Estimated by a model fitted to DFT

surrogate HSE06 predicts that the F_O-S_O complex in α-Al2O3 (R-3c) has a binding energy in the neutral charge state of 0.54 eV.

ML-estimated HSE06 gives Au on C's site next to Mg on Si's site in 4H-SiC an energy gain upon Au_C(+1) + Mg_Si(-1) → Au_C–Mg_Si(0) of 2.42 eV.

surrogate HSE06 gives Ag on Ga's site next to Be on Ga's site in beta-Ga2O3 a binding energy (positive if they attract) (Ag_Ga(-1) + Be_Ga(-1) → Ag_Ga–Be_Ga(-2)) of 0.07 eV.

estimated HSE06 predicts that a complex of an extra, interstitial hydrogen atom and a nickel interstitial in monoclinic HfO2 has a binding energy (positive if they attract) (H_i(+1) + Ni_i(+1) → H_i–Ni_i(+2)) of -0.12 eV.

estimated HSE06 predicts that the nearest-neighbour configuration of the V_Al defect and the Na-on-Al substitution in wurtzite AlN (P63mc) has a complex binding energy, Na_Al(0) + v_Al(+1) → Na_Al–v_Al(+1) of 2.23 eV.

ML-predicted HSE06 gives substitutional Be on the Zr site and one Ge atom in place of a host Zr atom on neighbouring sites in monoclinic ZrO2 (P21/c) a binding energy (positive if they attract) (Be_Zr(+1) + Ge_Zr(0) → Be_Zr–Ge_Zr(+1)) of 0.77 eV.

ML-predicted HSE06 predicts that a Zn_Si substitution next to interstitial oxygen in beta-Si3N4 (P63/m) has an association energy for Zn_Si(-2) + O_i(-2) → Zn_Si–O_i(-4) of -1.38 eV.

ML-estimated HSE06 predicts that a nearest-neighbor pair of a W_B substitution and an In atom occupying a B site in bulk hexagonal BN has a binding energy associated with In_B(0) + W_B(+3) → In_B–W_B(+3) of 0.42 eV.

ML-predicted HSE06 predicts that the Li_Zn-N_i complex in wurtzite ZnO has an energy lowering upon pairing, Li_Zn(-1) + N_i(0) → Li_Zn–N_i(-1) of 0.54 eV.

ML-predicted HSE06 predicts that a nearest-neighbor pair of Y replacing an In atom and a Re_Ga substitution in crystalline InGaZnO4, with Ga and Zn ordered in rows has a charge-neutral pair binding energy of 0.11 eV.